Estimates for ideal, clean interfaces

At the estimated r2SCAN+rVV10 level, Cmcm ZrTe5(021) on Cmcm ScSi(001) shows an ideal work of separation (W_sep) of 1.4 J/m².
At the estimated r2SCAN+rVV10 level, monoclinic Ga₂O₃(100) with a FeB-type TiB(001) overlayer (remark: this method failed a lab check: work of separation) shows an ideal work of separation (W_sep) of 2.5 J/m².
At the estimated r2SCAN+rVV10 level, hexagonal NdGa₂(10-11) with a tetragonal TaO₂(110) overlayer shows an ideal work of separation (W_sep) of 1.8 J/m².
According to estimated r2SCAN+rVV10, P63/mmc NiAs(10-11) on R32 Ni3Se2(10-11) has an ideal work of separation (W_sep) of 1.5 J/m².